Ag₂AuSr₃ (No. 123) / ML-DFT-r2SCAN / interband imaginary permittivity ε″ at 1.5 eV: 3.9
Al₂BiS₆Y (No. 31) / ML-DFT-r2SCAN / CB1–CB2 separation: 0.0 eV
Li₂MnNSn (No. 123) / ML-DFT-r2SCAN / interband imaginary permittivity ε″ at 1 eV: 24
GeInTc (No. 62) / ML-DFT-r2SCAN / ρ0λ along the best axis: 22 ×10⁻¹⁶ Ω m²